At the ML-r2SCAN level, PbAgSc6 in P-6m2 shows a modulus of elasticity in shear of 33 GPa.
At the ML-r2SCAN level, In2CeTe4 in R-3m shows a modulus of elasticity in shear of 8 GPa.
At the ML-r2SCAN level, Cd2Be2Y3Tb3Ca2 in C2/m shows a modulus of elasticity in shear of 24 GPa.
According to ML-r2SCAN+rVV10, SnGaRu in P4/nmm has a modulus of elasticity in shear of 54 GPa.
At the ML-PBEsol level, GaNb9TaC8 in Amm2 shows a modulus of elasticity in shear of 162 GPa.
According to ML-r2SCAN, NbKCs in P4/nmm has a modulus of elasticity in shear of 4.1 GPa.
At the ML-r2SCAN+U level, Tl3Fe2Si3O12 in P21/c shows a modulus of elasticity in shear of 45 GPa.
According to ML-r2SCAN, Fe2Al2Ca in R-3m has a modulus of elasticity in shear of 42 GPa.
According to ML-r2SCAN, Ag4Mg3Ca in P4/mmm has a modulus of elasticity in shear of 22 GPa.
According to ML-r2SCAN+rVV10, SnInFr2HBr8 in R3m has a modulus of elasticity in shear of 7 GPa.
According to ML-r2SCAN, olivine-type ErNaGeO4 has a modulus of elasticity in shear of 50 GPa.
According to ML-r2SCAN+rVV10, Mg2Be2ZnCdTe6 in P4/nmm has a modulus of elasticity in shear of 18 GPa.